Calculated results with some random noise added

| formula | case | method | result |
|---|---|---|---|
| β-Ga2O3 | interstitial Cl atoms in the -1 charge state | approximate r2SCAN | migration barrier (along [0 1 0]) 0.14 eV |
| monoclinic HfO2 | extra, interstitial H atom beside C in place of one O atom | approximate HSE06 | ε(+3/+1) referenced to the valence band edge 2.64 eV |